# A fitted model's guesses for real and hypothetical materials (not calculations)

[ML-r2SCAN] Sr₂(O₂)(OH)₂ [C2/m, #12]: shear modulus of elasticity = 20.8 GPa